Machine-learning estimates, not calculations

estimated r2SCAN+rVV10 gives Fm-3m Cu(100) on C2/c LaNbO4(110) (remark: this method failed a lab check: work of separation) a work of interfacial separation of 0.88 J/m².